At the ML-r²SCAN and r²SCAN+rVV10 level, Ca2ZnBi2 (P21/c) shows a static permittivity of 23.3.